Output of a DFT surrogate (not simulated directly).

NbAu2 on ZnO(000-1)
functional: ML-r²SCAN with HSE06 band edges
remark: this method failed a lab check
n-type Schottky barrier: 0.61 eV

La2Ni3/3C-SiC(001) metal-semiconductor junction
functional: ML-r²SCAN with HSE06 band edges
remark: this method failed a lab check
n-type Schottky barrier: 0.53 eV

Sc3FeC4/ZnO(0001) metal-semiconductor junction
functional: ML-r²SCAN with HSE06 band edges
remark: this method failed a lab check
n-type Schottky barrier: -0.52 eV

Au3In/4H-SiC(000-1) metal-semiconductor junction
functional: ML-r²SCAN with HSE06 band edges
remark: this method failed a lab check
n-type Schottky barrier: 2.26 eV

ScNiSi/ZnO(10-10) metal-semiconductor junction
functional: ML-r²SCAN with HSE06 band edges
remark: this method failed a lab check
n-type Schottky barrier: -0.21 eV

VB2/Si(111) metal-semiconductor junction, with Te segregation
functional: ML-r²SCAN with HSE06 band edges
remark: this method failed a lab check
n-type Schottky barrier: 0.31 eV

HfRh3 on 3C-SiC(001)
functional: ML-r²SCAN with HSE06 band edges
remark: this method failed a lab check
n-type Schottky barrier: 0.69 eV

InBi/AlN(0001) metal-semiconductor junction
functional: ML-r²SCAN with HSE06 band edges
remark: this method failed a lab check
n-type Schottky barrier: 2.02 eV

PdSi/ZnO(000-1) metal-semiconductor junction
functional: ML-r²SCAN with HSE06 band edges
remark: this method failed a lab check
n-type Schottky barrier: 0.22 eV

Ti2AlC/GaSb(001) metal-semiconductor junction
functional: ML-r²SCAN with HSE06 band edges
remark: this method failed a lab check
n-type Schottky barrier: 0.34 eV

GdB6/AlN(0001) metal-semiconductor junction
functional: ML-r²SCAN with HSE06 band edges
remark: this method failed a lab check; 4f levels left out
n-type Schottky barrier: 1.78 eV

Ti5Sn3/AlGaN2(0001) metal-semiconductor junction
functional: ML-r²SCAN with HSE06 band edges
remark: this method failed a lab check
n-type Schottky barrier: 0.94 eV

Nb3Ga2 on AlGaAs2(001)
functional: ML-r²SCAN with HSE06 band edges
remark: this method failed a lab check
n-type Schottky barrier: 0.87 eV

YPd3/AlN(000-1) metal-semiconductor junction
functional: ML-r²SCAN with HSE06 band edges
remark: this method failed a lab check
n-type Schottky barrier: 2.64 eV

PtGe on AlGaAs2(001)
functional: ML-r²SCAN with HSE06 band edges
remark: this method failed a lab check
n-type Schottky barrier: 1.00 eV

ScRe2/Si(111) metal-semiconductor junction
functional: ML-r²SCAN with HSE06 band edges
remark: this method failed a lab check
n-type Schottky barrier: 0.30 eV